ML estimates for real and hypothetical materials (not simulated directly)

Task: estimate the ML-HSE result for N on O's site in Cd3SiO5 [P4/nmm] (remark: further charges may be stable).
Answer: transition level above valence band (+1/0) 0.61 eV

Task: estimate the ML-r²SCAN with HSE06 band edges result for Co_Zn in ZnAl2O4 [No. 227] (remark: further charges may be stable).
Answer: transition level above valence band (+1/0) 1.90 eV

Q: What does ML-HSE give for Nb_Zr in Zr3O3N2 [No. 8] (remark: further charges may be stable)?
A: The transition level above valence band (+1/0) is 3.11 eV.

Task: estimate the ML-r²SCAN with HSE06 band edges result for N_Si in YSi3N5 [No. 19] (remark: further charges may be stable).
Answer: transition level above valence band (+1/0) 2.23 eV

Task: estimate the ML-r²SCAN+rVV10 with HSE06 band edges result for Ta on Cu's site in Cu3TaTe4 [P-43m] (remark: further charges may be stable).
Answer: transition level above valence band (+1/0) 0.70 eV

Q: What does ML-HSE give for Al_Be in BeZnGe2As4 [No. 82] (remark: further charges may be stable)?
A: The transition level above valence band (+1/0) is 1.30 eV.

Task: estimate the ML-DD-RSH-CAM result for V_Se in MgSnSe2 [No. 166] (remark: further charges may be stable).
Answer: transition level above valence band (+1/0) 0.46 eV

Task: estimate the ML-HSE result for Mo_Ga in Ga2O3 [No. 167] (remark: further charges may be stable).
Answer: transition level above valence band (+1/0) 3.44 eV

Task: estimate the ML-r²SCAN+rVV10 with HSE06 band edges result for Mg on P's site in BaP3 [C2/m] (remark: further charges may be stable).
Answer: transition level above valence band (+1/0) 0.36 eV

Q: What does ML-r²SCAN+rVV10 with HSE06 band edges give for Si on S's site in PtGeS4 [Cmc21] (remark: further charges may be stable)?
A: The transition level above valence band (+1/0) is 0.52 eV.

Q: What does ML-r²SCAN with HSE06 band edges give for Al_Zn in sanmartinite (ZnWO4) (remark: further charges may be stable)?
A: The transition level above valence band (+1/0) is 3.96 eV.

Q: What does ML-HSE give for Sb on Si's site in MgZnSi2P4 [I-4] (remark: further charges may be stable)?
A: The transition level above valence band (+1/0) is 1.80 eV.